These calculated values have been blurred a little, so none is exact

Compound	Space group	System	Method	Remark	Result
HfO<sub>2</sub> (hafnium oxide)	Pca2<sub>1</sub>, No. 29	O self-interstitial complexed with H at an interstitial site	approximate HSE	-	binding energy (positive if they attract) (H_i(-1) + O_i(-2) → H_i–O_i(-3)) 0.2 eV
monoclinic gallium oxide	-	S on the O site complexed with S on the O site	approximate HSE	-	binding energy (positive if they attract) (S_O(0) + S_O(+2) → S_O–S_O(+2)) 1.07 eV
corundum (alumina)	-	Al vacancy complexed with C on the Al site	approximate HSE	C_Al–v_Al(-5) may not be converged; the host may rearrange around C_Al(-2); v_Al can rearrange into a lower defect	binding energy (positive if they attract) (C_Al(-2) + v_Al(-3) → C_Al–v_Al(-5)) -1.02 eV
bixbyite indium oxide	-	Zr on the In site complexed with Mg on the In site	approximate HSE	-	binding energy (positive if they attract) (Fermi level at the conduction band's bottom) 0.28 eV
α-quartz germanium dioxide	P3<sub>1</sub>21, No. 152	H at an interstitial site complexed with Y on the Ge site	approximate HSE	the host may rearrange around Y_Ge–H_i(+2); Y_Ge can rearrange into a lower defect; the host may rearrange around Y_Ge(+2); a lower state of Y_Ge(+2) may be missing	binding energy (positive if they attract) (Fermi level at the host's own trapped hole's level) 0.27 eV
CuAu-type In<sub>0.5</sub>Ga<sub>0.5</sub>As	-	Sn on the In site complexed with Si on the In site, atomically ordered alloy	approximate HSE	-	binding energy (positive if they attract) (between neutral defects) 0.03 eV
zinc-blende Si<sub>0.5</sub>Ge<sub>0.5</sub>	-	Sn on the Ge site complexed with C on the Si site, atomically ordered alloy	approximate HSE	C_Si–Sn_Ge(0) can rearrange into a lower defect; C_Si(0) can rearrange into a lower defect; Sn_Ge(0) can rearrange into a lower defect	binding energy (positive if they attract) (C_Si(0) + Sn_Ge(0) → C_Si–Sn_Ge(0)) 0.46 eV
4H-silicon carbide	-	Si on the C site complexed with Mg on the Si site	approximate HSE	-	binding energy (positive if they attract) (Mg_Si(0) + Si_C(0) → Mg_Si–Si_C(0)) 1.27 eV